Estimates, from a fitted model

compound | ML-estimated CTE [ppm/°C]
Gd2 O5 Ti1 (No. 63) | 9
B0.95Si0.05As | 4.2
Bi2 F1 Se4 Yb1 | 16
Fe3 H6 Rb1 S14 Se2 | 22
Rb2Zr2TeO8 | 9
Ho5 Pt2 | 12
Fe0.77Ga1.23O3 | 9
Pt0.67Rh0.33 | 9
Rh0.3Ir0.7 | 7.1
Al2 Ca3 Mn1 O8 | 10
Rb9BaAg3MoO10 | 25
Br1 N1 | 41
Cr1 Fe1 Ni1 Zn1 | 15
Fe2Ni3Bi3As4 | 14
NbN0.86O0.2 | 6.1
Ge2 Ni5 | 14
TlIn0.4Ga0.6Te2 | 15
Ag1 Br1 I1 K1 | 33
B1 F1 O1 | 25
RuO3 | 10
BaTi3S7 | 17
Br1 Cl18 Cs1 Na3 Ta3 | 33
Ag5 F3 H3 N1 O1 | 24
Zr3.21Sn0.79 | 9